# Output of a DFT surrogate for real and hypothetical materials (not calculations)

With ML-DFT-HSE06, we obtain for NpCaNa2Se4 (P2/m) an estimated band gap of 1.96 eV.
Calculations on Rh4Cu2Ga3MnBa2 (R-3m) with ML-DFT-r2SCAN yield a plasma frequency of 2.90 eV.
Calculations on B vacancy hopping in BSb3O9 (P2_1/m) (ion charge: 3, path: the easiest) with ML-HSE06 on a learned potential's paths yield a migration barrier of 3.09 eV.
With ML-DFT-r2SCAN, we obtain for Au4Sn4Ag9La11 (P1) a shear modulus of 22.5 GPa.
With ML-DFT-r2SCAN, we obtain for NiAgLa2N4 (P-1) an energy of formation of -0.60 eV per atom.
With an ML model of a dielectric-dependent hybrid+SOC, we obtain for the interface of SrTiO3 with CaSnO3, pseudomorphic on LaYO3(001) (remark: this method failed a lab check) a hole barrier from the first layer into the second of 1.06 eV.
Calculations on P-3m1 Cs2PtC2(10-10) on R-3m CuRhO2(10-14) with ML-r2SCAN+rVV10 with HSE06 band edges yield a valence offset (film less substrate) of 1.10 eV.
Calculations on arsenic in copper at 800 K with ML-DFT-r2SCAN yield a free energy of segregation to grain boundaries of -0.58 eV.
With ML-r2SCAN+rVV10, we obtain for 1L-Bi2Se3 in contact with Al (111) a unrelaxed work of separation of 0.49 J/m².
With ML-HSE06 on a learned potential's paths, we obtain for Ba vacancy hopping in Hf7Ba2O16 (R-3) (ion charge: 2, path: the easiest) a migration barrier of 1.17 eV.
Calculations on two-layer NbV2Te3 with ML-r2SCAN+rVV10 (remark: this method failed a lab check) yield a work of separation of 0.354 J/m².
Calculations on TiBa2OF6 (C2/m) with ML-r2SCAN+U (remark: without LO-TO splitting) yield a top optical phonon of 879 cm⁻¹.
With ML-r2SCAN+U+rVV10, we obtain for VCsF3 (P6_3/mmc) a bulk modulus of 50.3 GPa.
Calculations on V2Ni6In (Cm) with ML-DFT-r2SCAN yield an energy of formation of -0.12 eV per atom.
Calculations on the interface between Mo3Pt and amorphous SiO2 with ML-DFT-r2SCAN (remark: a learned potential made the glass) yield a unrelaxed work of separation of 1.34 J/m².
Calculations on AsIrSn3 (I4mm) with ML-PBEsol+SOC yield a resistivity at 300 K of 39.9 μΩ cm.
With ML-DFT-r2SCAN, we obtain for amorphous As57In9Te34 (remark: a learned potential made the glass) a static dielectric constant of 22.6.
Calculations on TiSb on c-BN (110) with ML-DFT-r2SCAN yield an interface energy of 2.92 J/m².
Calculations on Y2SrO4 (Fd-3m) with ML-DFT-r2SCAN yield an electronic permittivity of 3.50.
With ML-DFT-r2SCAN, we obtain for ZnMg6Ti5 (Immm) a plasma frequency of 1.92 eV.
Calculations on Au2Sc (Imma) with ML-DFT-r2SCAN yield an energy of formation of -0.77 eV per atom.
Calculations on Pt2Sn3 on 4H-SiC (0001) with ML-DFT-r2SCAN yield an interface energy of 1.36 J/m².
With ML-r2SCAN+rVV10 with HSE06 band edges, we obtain for rhombohedral RbSmO2 (10-14) with a B20 PdGa (110) overlayer (remark: this method failed a lab check; 4f levels left out) an electron barrier of 2.06 eV.
Calculations on Li3Mn8Al5 (Pm-3m) with ML-DFT-r2SCAN yield an estimated band gap of 0.00 eV.